AlN(000-1) contacted by WP2; ML-r2SCAN with HSE06 band edges (remark: this method failed a lab check); barrier height ΦBn 2.38 eV
Ti5Si3 on β-Ga2O3(100); ML-r2SCAN with HSE06 band edges (remark: this method failed a lab check); barrier height ΦBn 0.14 eV
diamond(110) contacted by MgCu2; ML-r2SCAN with HSE06 band edges (remark: this method failed a lab check); barrier height ΦBn 4.15 eV
CdS(0001) contacted by MoP; ML-r2SCAN with HSE06 band edges (remark: this method failed a lab check); barrier height ΦBn 0.23 eV
InGaAs2(110) contacted by Zr2Cu; ML-r2SCAN with HSE06 band edges (remark: this method failed a lab check); barrier height ΦBn -0.13 eV
AlGaN2(10-10) contacted by GdB6; ML-r2SCAN with HSE06 band edges (remark: this method failed a lab check; 4f levels left out); barrier height ΦBn 1.45 eV
GaN(0001) contacted by Hf2Ga; ML-r2SCAN with HSE06 band edges (remark: this method failed a lab check); barrier height ΦBn 0.52 eV
Ge(110) contacted by NbH2; ML-r2SCAN with HSE06 band edges (remark: this method failed a lab check); barrier height ΦBn 0.50 eV
CdTe(110) contacted by LaPd5; ML-r2SCAN with HSE06 band edges (remark: this method failed a lab check); barrier height ΦBn 0.03 eV
Ti4P3 on 4H-SiC(0001); ML-r2SCAN with HSE06 band edges (remark: this method failed a lab check); barrier height ΦBn 0.96 eV
4H-SiC(000-1) contacted by Ca2In; ML-r2SCAN with HSE06 band edges (remark: this method failed a lab check); barrier height ΦBn 2.37 eV
SiGe(001) contacted by PdGa; ML-r2SCAN with HSE06 band edges (remark: this method failed a lab check); barrier height ΦBn 0.78 eV
InGaP2(001) contacted by VCoSi; ML-r2SCAN with HSE06 band edges (remark: this method failed a lab check); barrier height ΦBn 0.84 eV
SiGe(110) contacted by ZrIr3; ML-r2SCAN with HSE06 band edges (remark: this method failed a lab check); barrier height ΦBn 0.67 eV
3C-SiC(110) contacted by AuCu; ML-r2SCAN with HSE06 band edges (remark: this method failed a lab check); barrier height ΦBn 0.55 eV
β-Ga2O3(100) contacted by Ho; ML-r2SCAN with HSE06 band edges (remark: this method failed a lab check; 4f levels left out); barrier height ΦBn 0.06 eV
Si(001) contacted by ZrC; ML-r2SCAN with HSE06 band edges (remark: this method failed a lab check); barrier height ΦBn 0.34 eV
β-Ga2O3(-201) contacted by NiSi; ML-r2SCAN with HSE06 band edges (remark: this method failed a lab check); barrier height ΦBn -0.04 eV
O-terminated diamond(111) contacted by NiSb; ML-r2SCAN with HSE06 band edges (remark: this method failed a lab check); barrier height ΦBn 4.02 eV
ReSi on 6H-SiC(0001); ML-r2SCAN with HSE06 band edges (remark: this method failed a lab check); barrier height ΦBn 1.03 eV
H-terminated diamond(110) contacted by MgB2; ML-r2SCAN with HSE06 band edges (remark: this method failed a lab check); barrier height ΦBn 4.91 eV
Si(001) contacted by Ta2Se, with La segregated at the interface; ML-r2SCAN with HSE06 band edges (remark: this method failed a lab check); barrier height ΦBn 0.29 eV
TaPd2 on 6H-SiC(0001); ML-r2SCAN with HSE06 band edges (remark: this method failed a lab check); barrier height ΦBn 1.18 eV
Ga2AsSb(001) contacted by Zr2Pd; ML-r2SCAN with HSE06 band edges (remark: this method failed a lab check); barrier height ΦBn 0.00 eV